Within ML-r2SCAN+rVV10, tetragonal AgB$_{2}$AsS$_{2}$ (space group I$\bar{4}$m2, no. 119) is found to have an elastic stiffness C12 of 56 GPa.
tetragonal EuGa$_{3}$ (space group P4/mbm, no. 127) was studied in ML-r²SCAN, where its elastic stiffness C12 equals 35 GPa.